Estimates for ideal, clean interfaces

Crystal	Theory	Remark	Work of separation [J/m²]
SrTl (110) (Pm-3m)/InSe (0001) (P6_3/mmc)	estimated r²SCAN+rVV10	this method failed a lab check: work of separation	0.65
ScPt3 (100) (Pm-3m)/Nb (111) (Im-3m)	estimated r²SCAN+rVV10	-	4.62
Ta (110)/CaCO3 (10−14) stack	estimated r²SCAN+rVV10	this method failed a lab check: a work of adhesion's change between two substrates	1
K (100) (Im-3m)/CoGe (100) (C2/m)	estimated r²SCAN+rVV10	-	1.28
Ta (110)/W-terminated W2B (001) stack	estimated r²SCAN+rVV10	this method has passed no lab check, and failed one on pairs that react	6.11
Ta (110) (Im-3m)/Hf2Ge (112) (I4/mcm)	estimated r²SCAN+rVV10	-	3.91
Bi (0001) (R-3m)/ZnS (111)B (F-43m)	estimated r²SCAN+rVV10	this method failed a lab check: work of separation	0.47
ScAuSn (100) (F-43m)/Ca4P2O (001) (I4/mmm)	estimated r²SCAN+rVV10	-	1.58